ScRh3/ZnO(0001) by ML-r2SCAN with HSE06 band edges (remark: this method failed a lab check) => electron barrier height -0.55 eV
LaC2/GaSb(100) by ML-r2SCAN with HSE06 band edges (remark: this method failed a lab check) => electron barrier height 0.07 eV
CoPt/GaN(10-10) by ML-r2SCAN with HSE06 band edges (remark: this method failed a lab check) => electron barrier height 1.38 eV
CuZn/6H-SiC(0001) by ML-r2SCAN with HSE06 band edges (remark: this method failed a lab check) => electron barrier height 1.25 eV